La2PbS5 (021) [Pbam], from the bulk band edges by ML-DFT (r2SCAN) → ionization potential 5.15 eV
SrAs2 (101) [P2_1/c], from the bulk band edges by ML-hybrid DFT (HSE06) → ionization potential 3.63 eV
MgNi4O5 [P3m1], (11-20) surface, from the bulk band edges by ML-hybrid DFT (HSE06) → ionization potential 5.73 eV
Cd3Hg2S5 (100) [I-4m2], from the bulk band edges by ML-hybrid DFT (HSE06) → ionization potential 6.30 eV
NaGeTe2 (-111) [P-1], from the bulk band edges by ML-hybrid DFT (HSE06) → ionization potential 5.03 eV
SrMgAs3O2N5 (011) [P2_1/c], from the bulk band edges by ML-hybrid DFT (HSE06) → ionization potential 6.33 eV
Tl2Se2O7 [P1], (101) surface, from the bulk band edges by ML-DFT (r2SCAN) → ionization potential 6.67 eV
Ga4SiSb2Te (301) [I-42m], from the bulk band edges by ML-hybrid DFT (HSE06) → ionization potential 4.94 eV
Ca4As2S (213) [I4/mmm], from the bulk band edges by ML-hybrid DFT (HSE06) → ionization potential 3.22 eV
Cs2CrO4 (010) [Pnma], from the bulk band edges by ML-hybrid DFT (HSE06) → ionization potential 7.24 eV
Ca4PtO6 [C2], (10-3) surface, from the bulk band edges by ML-DFT (r2SCAN) → ionization potential 3.93 eV
Ag2InLaO4 (10-10) [P-3m1], from the bulk band edges by ML-DFT (r2SCAN) → ionization potential 5.26 eV